Estimates, from a fitted model

Table. ML-estimated fundamental gap [eV].
Ag3Hg2In3Se8, 0.9
RbSc0.95Y0.05S2, 3.2
CaSmCuTe3, 1.2
Sr2ZnAs2, 1.3
SrPt(AsO4)2, 2.4
TaInNiO5, 3.2
Cs2KPO4, 5.9
Cu0.9Ag0.1In5S8, 1.4